Estimated by a model fitted to DFT

[estimated HSE06] monoclinic HfO2 (P21/c), Sc_Hf substitutional defect immediately neighbouring Ta occupying one Hf site: pair binding energy for a Fermi level at the conduction band's bottom = -0.15 eV